Values estimated by a neural network (not first-principles results):

Cs2Yb2BiP [P4mm, tetragonal]; ML-r2SCAN+rVV10; me*: 0.53 m_e
La3PbBr11 [Aem2, orthorhombic]; ML-r2SCAN+rVV10; me*: 8.3 m_e